amorphous Sr80Si11Cu9 oxynitride with 34% N; ML-DFT (r2SCAN) (remark: a learned potential made the glass); static dielectric constant: 15.1
monoclinic KRbTiTeO6 [#12]; ML-r²SCAN and HSE06; ε_∞: 3.51
silicon (100)/platinum dibismuthide interface; ML-r²SCAN with HSE06 band edges (remark: this method failed a lab check); electron Schottky barrier: 0.68 eV
diamond-structured carbon (111)–AgMg (110) interface; ML-r²SCAN+rVV10 with HSE06 band edges; electron Schottky barrier: 3.78 eV
tetragonal AgZn2AlTe4 [#121], Te vacancy (VTe); ML-r²SCAN+rVV10 with HSE06 band edges (remark: further charges may be stable); E(-/0) - E_VBM: 1.29 eV
orthorhombic Ca2CsFeO3Se [#33]; ML-DFT (r2SCAN); E_f: -2.24 eV per atom
trigonal AuScCoAlN4 [#164]; ML-DFT (r2SCAN); E_f: -0.71 eV per atom
triclinic Si2S3O [#2], 300 K; ML-DFT (r2SCAN); monoisotopic lattice thermal conductivity: 5.3 W/(m·K)
(Y2O3)0.36(B2O3)0.33(P2O5)0.31 glass; ML-DFT (r2SCAN) (remark: a learned potential made the glass); static dielectric constant: 8.5
amorphous zirconia with an In3Ru metal gate; ML-DFT (r2SCAN) (remark: a learned potential made the glass; this method failed a lab check); EWF: 3.97 eV
orthorhombic Ca3TiGe2F15 [#70]; ML-DFT (r2SCAN); E_f: -3.43 eV per atom
orthorhombic ordered LaIn0.75Ga0.25 [#25]; ML-hybrid DFT (HSE06); estimated energy band gap: 0.00 eV
Te [R-3], Sb on Te's site; ML-hybrid DFT (HSE06) (remark: further charges may be stable); E(-/0) - E_VBM: 0.01 eV
aluminum arsenide (100)/cadmium telluride (100); ML-r²SCAN+rVV10 (remark: this method failed a lab check); ideal work of separation: 1.73 J/m²
beta-tungsten, dilute Cu impurity; ML-DFT (r2SCAN); solution energy referenced to the solute's elemental chemical potential: 1.23 eV
trigonal Cu5Au6Si [#156]; ML-DFT (r2SCAN); bulk modulus K: 150 GPa
Pt3Tl2 [P63/mmc], neutral Pt vacancy, Pt-rich; ML-DFT (r2SCAN); formation enthalpy: 0.52 eV
strontium tungstate (001)/cubic zinc sulfide (100); ML-r²SCAN+rVV10 (remark: this method failed a lab check); ideal work of separation: 0.85 J/m²
cubic Hf3ZrN [#221]; ML-DFT (r2SCAN); bulk modulus K: 148 GPa
InSe [P-3m1], (0001) surface, from the bulk band edges; ML-r²SCAN+rVV10; IP: 5.52 eV
monoclinic Ca2Lu6Hf2Te15 [#15]; ML-r²SCAN+rVV10; hole effective mass m_h*: 0.47 m₀
monoclinic CaAuZn11 [#12]; ML-DFT (r2SCAN); E_f: -0.18 eV per atom
Na6Sr15Ta8Fe10O24 [P-62m], (21-31) surface; ML-DFT (r2SCAN); E_vac − E_F: 2.44 eV
trigonal Ge2Se4SO2 [#164]; ML-GW (G₀W₀@r²SCAN); estimated energy band gap: 1.89 eV